Machine-learning estimates, not calculations

ML-r2SCAN+rVV10 predicts that a WC-type ZrTe(101̄1)/orthorhombic BaBr₂(001) junction (remark: this method failed a lab check: work of separation) has an interfacial work of separation of 0.75 J/m². ML-r2SCAN+rVV10 gives a tetragonal Nb₃Si₂(110)/hexagonal PtSn(101̄1) junction an interfacial work of separation of 3.74 J/m². ML-r2SCAN+rVV10 gives Pm-3m PdCu3(100) on Im-3m Ta(110) an interfacial work of separation of 4.4 J/m². ML-r2SCAN+rVV10 gives a tetragonal MgF₂(110)/cubic CeO₂(110) junction an interfacial work of separation of 0.78 J/m². ML-r2SCAN+rVV10 predicts that a trigonal Ag₂F(101̄0)/tetragonal Ta₂Si(211) junction has an interfacial work of separation of 2.75 J/m². ML-r2SCAN+rVV10 gives a B1 ErAs(100)/orthorhombic SrSn(111) junction an interfacial work of separation of 0.87 J/m². ML-r2SCAN+rVV10 gives a hexagonal V₂AlC(0001)/NaCl-type InTe(111) junction an interfacial work of separation of 2.65 J/m². ML-r2SCAN+rVV10 predicts that a body-centered cubic Mo(100)/TaN(112̄0) (P6̄2m) junction has an interfacial work of separation of 3.91 J/m².